Neural-network predictions for known or invented materials (not calculations):

CoAl(110) on TiO2(110) (brookite structure); ML-r2SCAN+rVV10 with HSE06 band edges; ΦBn 0.35 eV
UO2(HTeO4)2 [P21/c]; ML-HSE06; predicted VBM–CBM gap 4.21 eV
Sr2ZrAlCuAg2Sn [P4/nmm]; ML-r2SCAN; predicted VBM–CBM gap 0.00 eV
WSi9Al2 [P4/mmm], pair of Al_W and W_Al antisite defects, charge: 0; ML-r2SCAN; close anti-site pair energy 1.51 eV